Estimates, from a fitted model

For each compound: ML-estimated band gap [eV]; ML-estimated highest optical phonon frequency [cm⁻¹]; ML-estimated point of fusion [K]
P2Si2O9: 8.5 1200 1205
MgEr2H8: 2.9 1500 1177
SrLu2Te4: 1.5 160 1698
Ag0.96Na0.04AlSe2: 2.6 370 1214
GaVO4: 3.0 990 1305
K2EuP2S6: 2.4 560 1030
Ba4NaAuO6: 2.5 560 1683
K0.05Rb0.95La2AgS4: 2.5 290 1503